Estimates, from a fitted model

Table. ML-estimated Debye temperature θ_D [kelvin].
YAuP2 281
Li2Gd2CdS5 277
CaSnP 276
Gd3Cl 187
InGe12Pt4 206
RhSn0.8Tl0.2 287
Te0.98MoS1.02 260
barium hexafluoropalladate 261
Hf6YS6 319
yttrium sesquitelluride 207
Al2GeO5 723
Sc1.7Ir2In0.3 324
Ba2ZrP24Pt8 354
BiNdSSeO 217
PdEuSr 158
Cu2AlAu 257
SrPPt 259
Ta2Mo2SC3 453
Lu3Sn4Au3 230
ZnIr5P 261
TiW2O8 (No. 198) 338
Li0.3TaS0.4Se1.6 213
Sn2Rh2Na 248
NiLaGe2 345